Approximate values from a learned model:

[ML-HSE06 + SOC] Zn0.6875Cd0.3125Se/In0.875Al0.125As0.8125P0.1875 on GaSb(001) (remark: this method failed a lab check): electron barrier from Zn₀.₆₈₇₅Cd₀.₃₁₂₅Se into In₀.₈₇₅Al₀.₁₂₅As₀.₈₁₂₅P₀.₁₈₇₅ = -0.32 eV